# Surrogate-model predictions for materials that may not exist (not calculations)

trigonal Cd₃Zn₄MgSi₈N₁₆ in P3̄1c | ML-r2SCAN | r2SCAN high-frequency relative permittivity 5.00